potassium lutetium beryllium telluride KLuBeTe3 (space group Cmcm, no. 63), (010) surface plane | ML-r²SCAN+rVV10 | ionization potential (IP): 3.08 eV
RbKMnGeBr2Cl4(001) surface (space group P21/m, no. 11) | ML-r²SCAN+rVV10 | ionization potential (IP): 5.90 eV